SiSrMgLaOx glass (Si:Sr:Mg:La = 62:20:12:6) was studied in an ML model of a learned potential, where its mass density ρm equals 3.1 g/cc.
Within an ML model of a learned potential, amorphous As93Al7 oxide is found to have a mass density ρm of 3.5 g/cc.
Within an ML model of a learned potential, MgAlSrOx glass (Mg:Al:Sr = 55:30:15) is found to have a mass density ρm of 3.2 g/cc.
Ga–As–Se–S glass (16 at.% Ga, 33 at.% As, 13 at.% Se and 38 at.% S) was studied in an ML model of a learned potential, where its mass density ρm equals 3.7 g/cc.
Within an ML model of a learned potential, Si-Sc-O-N glass (cation ratio Si:Sc = 95:5, N/(N+O) = 0.14) is found to have a mass density ρm of 2.4 g/cc.
As–Sb–Se–S glass (13 at.% As, 22 at.% Sb, 53 at.% Se and 12 at.% S) was studied in an ML model of a learned potential, where its mass density ρm equals 4.6 g/cc.
Within an ML model of a learned potential, amorphous Sb74Ta22Ti4 oxide is found to have a mass density ρm of 5.0 g/cc.
Within an ML model of a learned potential, Si-Sc-O-N glass (cation ratio Si:Sc = 91:9, N/(N+O) = 0.3) is found to have a mass density ρm of 2.6 g/cc.
Within an ML model of a learned potential, Ge-Sc-O-N glass (cation ratio Ge:Sc = 59:41, N/(N+O) = 0.06) is found to have a mass density ρm of 3.8 g/cc.
Within an ML model of a learned potential, SiYLaOx glass (Si:Y:La = 46:38:16) is found to have a mass density ρm of 4.2 g/cc.
amorphous Ga95Al5 oxynitride with 31% N was studied in an ML model of a learned potential, where its mass density ρm equals 4.4 g/cc.
SiAlYOx glass (Si:Al:Y = 67:24:9) was studied in an ML model of a learned potential, where its mass density ρm equals 2.5 g/cc.
Si-Mg-Sc-O-N glass (cation ratio Si:Mg:Sc = 70:21:9, N/(N+O) = 0.21) was studied in an ML model of a learned potential, where its mass density ρm equals 2.7 g/cc.
Within an ML model of a learned potential, SiLaOx glass (Si:La = 63:37) is found to have a mass density ρm of 3.9 g/cc.
Within an ML model of a learned potential, Ga–Ge–As–S glass (10 at.% Ga, 9 at.% Ge, 34 at.% As and 47 at.% S) is found to have a mass density ρm of 3.5 g/cc.
Within an ML model of a learned potential, Np–Ge–Si–Se glass (9 at.% Np, 35 at.% Ge, 18 at.% Si and 38 at.% Se) is found to have a mass density ρm of 4.3 g/cc.
Within an ML model of a learned potential, Ga–Ge–As–S glass (7 at.% Ga, 13 at.% Ge, 24 at.% As and 56 at.% S) is found to have a mass density ρm of 3.1 g/cc.
Within an ML model of a learned potential, amorphous S82Ti12Y6 oxide is found to have a mass density ρm of 3.1 g/cc.
Within an ML model of a learned potential, amorphous As28Si13Se59 is found to have a mass density ρm of 3.7 g/cc.
Within an ML model of a learned potential, SiYMgOx glass (Si:Y:Mg = 49:48:3) is found to have a mass density ρm of 3.8 g/cc.
amorphous Se oxynitride with 10% N was studied in an ML model of a learned potential, where its mass density ρm equals 3.8 g/cc.
amorphous Mg47Si27Al26 oxide was studied in an ML model of a learned potential, where its mass density ρm equals 2.7 g/cc.
Within an ML model of a learned potential, Ge–As–Se–S glass (8 at.% Ge, 26 at.% As, 36 at.% Se and 30 at.% S) is found to have a mass density ρm of 3.5 g/cc.
Within an ML model of a learned potential, Si-Y-La-O-N glass (cation ratio Si:Y:La = 61:31:8, N/(N+O) = 0.29) is found to have a mass density ρm of 3.9 g/cc.
Within an ML model of a learned potential, SrSiOx glass (Sr:Si = 60:40) is found to have a mass density ρm of 3.8 g/cc.
Within an ML model of a learned potential, amorphous As23Sb8Ge7Te54Se8 is found to have a mass density ρm of 5.4 g/cc.
SiSrAlTaOx glass (Si:Sr:Al:Ta = 62:27:6:5) was studied in an ML model of a learned potential, where its mass density ρm equals 3.2 g/cc.
Si-Ti-Ta-O-N glass (cation ratio Si:Ti:Ta = 90:5:5, N/(N+O) = 0.31) was studied in an ML model of a learned potential, where its mass density ρm equals 2.9 g/cc.
Ga–As–Sb–Se glass (11 at.% Ga, 19 at.% As, 20 at.% Sb and 50 at.% Se) was studied in an ML model of a learned potential, where its mass density ρm equals 4.9 g/cc.
Ge–Te–Se–S glass (37 at.% Ge, 38 at.% Te, 15 at.% Se and 10 at.% S) was studied in an ML model of a learned potential, where its mass density ρm equals 4.7 g/cc.
amorphous Si38Al38Sr24 oxide was studied in an ML model of a learned potential, where its mass density ρm equals 3.0 g/cc.
Within an ML model of a learned potential, Si-Ta-Mg-O-N glass (cation ratio Si:Ta:Mg = 86:8:6, N/(N+O) = 0.39) is found to have a mass density ρm of 3.2 g/cc.